Machine-learning estimates, not calculations

rhodium (100) on a cubic zinc sulfide (110) substrate by ML-predicted r2SCAN+rVV10 (remark: this method failed a lab check: work of separation) -> work of separation 2.3 J/m²
scandium diboride (10-11) on an iridium (110) substrate by ML-predicted r2SCAN+rVV10 -> work of separation 4.8 J/m²
B-terminated molybdenum diboride (0001)–gold (001) interface by ML-predicted r2SCAN+rVV10 (remark: this method has passed no lab check, and failed one on pairs that react) -> work of separation 2.4 J/m²
Y4C5 (100) on a tungsten carbide (10-10) substrate by ML-predicted r2SCAN+rVV10 -> work of separation 2.3 J/m²
strontium titanate (110) on a rubidium calcium fluoride (110) substrate by ML-predicted r2SCAN+rVV10 -> work of separation 1.2 J/m²
Cmcm TaB(001) on Pm-3m SrZrO3(110) by ML-predicted r2SCAN+rVV10 (remark: this method failed a lab check: work of separation) -> work of separation 2 J/m²
potassium cuprate(III) (010) on a praseodymium oxysulfide (0001) substrate by ML-predicted r2SCAN+rVV10 -> work of separation 0.6 J/m²
Pm-3m SmRh(100) on I4/mcm Co2B(101) by ML-predicted r2SCAN+rVV10 -> work of separation 4.1 J/m²
NdPt2 (110) on a Ta2AlC (0001) substrate by ML-predicted r2SCAN+rVV10 -> work of separation 4.4 J/m²
P6/mmm ScB2(11-20) on P4/nmm AgLaOS(001) by ML-predicted r2SCAN+rVV10 (remark: this method failed a lab check: work of separation) -> work of separation 2.3 J/m²
barium stannate (110) on a zinc rhodium oxide (100) substrate by ML-predicted r2SCAN+rVV10 -> work of separation 1.5 J/m²
Ta5B6 (111) on a platinum monogermanide (001) substrate by ML-predicted r2SCAN+rVV10 -> work of separation 3 J/m²
hexagonal cobalt (0001) on a ScPt3 (111) substrate by ML-predicted r2SCAN+rVV10 -> work of separation 3.8 J/m²
TiGa3 (001) on an Y3TaO7 (010) substrate by ML-predicted r2SCAN+rVV10 (remark: this method failed a lab check: work of separation) -> work of separation 1.1 J/m²
tantalum monoboride (010) on a BaAu2O4 (100) substrate by ML-predicted r2SCAN+rVV10 (remark: this method failed a lab check: work of separation) -> work of separation 5 J/m²
aluminum diboride (0001) on a silver aluminum sulfide (103) substrate by ML-predicted r2SCAN+rVV10 (remark: this method failed a lab check: work of separation) -> work of separation 1 J/m²
iridium (110) on a vanadium (110) substrate by ML-predicted r2SCAN+rVV10 -> work of separation 6.7 J/m²
V8N (110) on an indium phosphide (100) substrate by ML-predicted r2SCAN+rVV10 (remark: this method failed a lab check: work of separation) -> work of separation 3.8 J/m²
Pnma MoGe2(101) on Fm-3m Pb(100) by ML-predicted r2SCAN+rVV10 -> work of separation 1.6 J/m²
molybdenum disilicide (110) on a KYS2 (0001) substrate by ML-predicted r2SCAN+rVV10 (remark: this method failed a lab check: work of separation) -> work of separation 0.3 J/m²
strontium zinc oxide (101) on a gallium(III) selenide (010) substrate by ML-predicted r2SCAN+rVV10 -> work of separation 0.9 J/m²
Nb(110) on NbN(001) (rock salt structure) by ML-predicted r2SCAN+rVV10 (remark: this method has passed no lab check, and failed one on pairs that react) -> work of separation 3.1 J/m²
C2/m CoGe(100) on Cmcm TiSi2(010) by ML-predicted r2SCAN+rVV10 -> work of separation 3.6 J/m²
SrNbO3 (010) on a BaZrN2 (001) substrate by ML-predicted r2SCAN+rVV10 (remark: this method failed a lab check: work of separation) -> work of separation 3.2 J/m²